To the reader: each result here is what a machine-learned model estimates the named functional would give, not a calculation or measurement. Some random noise has been added.

The entry for cuprite Cu2O containing an extra Zn atom between lattice sites and one Mo atom in an interstitial position as nearest neighbours records the ML-HSE06 pair dissociation energy (energy needed to split the neutral pair into isolated neutral defects) as about 2.67 eV.
With the ML-HSE06 functional, the neutral-pair binding energy (positive when the pair is more stable than its separate neutral parts) for S at an interstitial site and a single vanadium interstitial on neighbouring sites in wurtzite AlN works out to 4.0 eV.
The ML-HSE06 value of the defect binding energy (pair and separate parts all uncharged, positive means bound) for H on the P sublattice and Si at a site normally held by Ga on neighbouring sites in zinc-blende GaP is 1.3 eV.
Q: What is the ML-HSE06 pair binding energy (neutral charge states, negative if unbound) for fluorite CeO2 containing a single Nb atom replacing Ce and a single Li interstitial as nearest neighbours? A: about 1.16 eV.
Turning to Nb on the Zn sublattice with an extra S atom between lattice sites as its nearest neighbour in zinc-blende ZnS, the ML-HSE06 neutral binding energy (referenced to the two isolated neutral defects, positive if pairing is favoured) amounts to 2.8 eV.
With the ML-HSE06 functional, the pair binding energy (energy of the isolated neutral defects minus that of the neutral pair) for the nearest-neighbour pair of the F adatom and a single Al adatom in monolayer MoS2 works out to 4.8 eV.
The binding energy obtained with ML-HSE06 for the nearest-neighbour configuration of Cl at an interstitial site and a single Si vacancy in zircon, ZrSiO4 (remark: all defects neutral) is 8.30 eV.
The ML-HSE06 functional places the neutral binding energy (referenced to the two isolated neutral defects, positive if pairing is favoured) for N on the O sublattice and Cr at an interstitial site on neighbouring sites in α-quartz SiO2 at 5.5 eV.
The entry for the S_i defect directly beside a vacancy left by a missing O atom in monoclinic HfO2 records the ML-HSE06 neutral-state binding energy as 6.91 eV.
For a single Sb atom replacing S with one Cl atom adsorbed on the sheet as its nearest neighbour in monolayer MoS2, we find the ML-HSE06 neutral binding energy (referenced to the two isolated neutral defects, positive if pairing is favoured) to be 0.9 eV.
We report the ML-HSE06 binding energy (separated minus paired, all defects neutral) for ZnO (P63mc) with Pd on the Zn sublattice sitting right next to interstitial Nb as 4.2 eV.
The ML-HSE06 functional places the defect-pair binding energy for C substituting for Al with H substituting for As as its nearest neighbour in AlAs (remark: all defects neutral) at 1.7 eV.
Within the ML-HSE06 approximation, the pair binding energy for the Ge-on-Sn substitution adjacent to a single Fe atom replacing Sn in litharge-type SnO (remark: all defects neutral) takes the value about 0.04 eV.
Going by ML-HSE06, the neutral-pair binding energy (positive when the pair is more stable than its separate neutral parts) for rutile SnO2 containing interstitial Hf and a vacancy left by a missing O atom as nearest neighbours should be 0.73 eV.
At the ML-HSE06 level, the pair binding energy (neutral charge states, negative if unbound) for the Be_Si substitutional defect directly beside the Ag interstitial in Si2N2O is 5.4 eV.
